# Surrogate-model predictions for known or invented materials (not calculations)

According to ML-r2SCAN with HSE06 band edges, a nickel-for-cadmium substitution (Ni(Cd)) in Cu2CdTeSe4 (No. 2) (remark: further charges may be stable) has a (0/−) acceptor level above the valence band of 0.56 eV.
According to ML-DD-r2SCANH with spin-orbit coupling, CsIrSe2 (No. 164) has an estimated bandgap energy of 1.76 eV.
According to ML-r2SCAN+rVV10, Si0.341B0.659:H glass (18 at.% H, 2.191 g/cc) (remark: a learned potential made the glass) has a formation energy per atom of 0.21 eV/atom.
At the ML-r2SCAN+rVV10 level, Zn7Au (No. 123) shows a bulk elastic modulus of 100 GPa.
At the ML-r2SCAN with HSE06 band edges level, a fluorine-for-oxygen substitution (F(O)) in Ca3In2Si3O12 (No. 230) (in the growth regime where the defect forms most readily) (remark: further charges may be stable) shows a ΔHf (EF = E_VBM + Eg/2) of 0.36 eV.
According to ML-HSE06 on a learned potential's paths, Na migration by the interstitial mechanism in NaFeNb2O6 (C2/c) (charge: 1, path: the easiest) has a migration energy of 0.52 eV.
At the ML-HSE06 level, Hf2GaGe2Te (Cmcm) shows an estimated bandgap energy of 0.00 eV.
According to ML-r2SCAN, a largely disordered Pb3Ir/a-HfO2 stack, interfacial oxygen 2 nm⁻² (remark: a learned potential made the glass) has an unrelaxed Wad of 1.22 J m-2.
At the ML model of the study of adsorption in HSE06+D4 (starting from r2SCAN's structures) level, a (1 0 0)-oriented Mg14AlSn surface (No. 38) shows an energy change on chlorine adsorption using the HSE06 hybrid functional with Grimme's D4 dispersion of -2.08 eV.
According to ML-r2SCAN with HSE06 band edges, GaN(0001) with a BaSi overlayer (remark: this method failed a lab check) has an electron Schottky barrier of 0.35 eV.
According to ML-r2SCAN, Cu2HgSiTeS3 (No. 8) has an ε(0) of 15.5.
At the ML model of the study of a defect (r2SCAN, against HSE06's band edges) level, a nickel interstitial (Ni(i)) in LiP2 (No. 14) (remark: further charges may be stable) shows a defect formation enthalpy at mid-gap EF under the growth conditions most favourable to the defect of 1.47 eV.
According to ML-r2SCAN, amorphous Fe57Co24B19 (remark: a learned potential made the glass) has a volumetric mass density of 7.65 g/cm^3.
According to ML-r2SCAN, C14H10ClNO2 (P-1) has a mh of 8.8 m0.
According to ML-r2SCAN, In and Sn on each other's sites in In3GaSn4 (P4/mmm) (charge: 0) has a close anti-site pair energy of -0.03 eV.
According to ML-r2SCAN, Ta4W3Mo4 (C2/m) has a free-carrier plasma frequency of 6.14 eV.
According to ML-r2SCAN+rVV10, a film of Pd(001) on CoSi2(111) (fluorite structure) (remark: this method failed a lab check) has an ideal work of separation of 4.32 J m-2.
At the ML model of a dielectric-dependent hybrid + SOC level, β-Al0.5Ga1.5O3/β-Al0.75In0.25GaO3 on β-Al0.75Ga1.25O3(001) (remark: this method failed a lab check) shows a valence-band offset (β-Al0.5Ga1.5O3 minus β-Al0.75In0.25GaO3) of 0.00 eV.
At the ML-r2SCAN level, a dilute Ag solute in Nb (Pm-3n) shows an impurity solution energy relative to its pure element of 0.45 eV.
According to ML-r2SCAN, Ca2BaAg2 (Pnma) has a modulus of rigidity (G) of 10.3 GPa.
According to ML-r2SCAN, GeS2 (P-3m1) has a r2SCAN electronic dielectric constant of 7.95.
According to ML-r2SCAN, a PtSc/a-ZrO2 stack, interfacial oxygen 2 nm⁻² (remark: a learned potential made the glass; this method failed a lab check) has an effective work function (EWF) of 3.65 eV.
According to ML-HSE06 on a learned potential's paths, migration of the calcium vacancy in Ca4HfTi3O12 (No. 107) (ion charge: 2, path: the easiest) has a migration energy of 2.16 eV.
According to ML-HSE06, C on N's site in Ca(N3)2 (Fddd) (remark: further charges may be stable) has a (0/−) acceptor level above the valence band of 1.82 eV.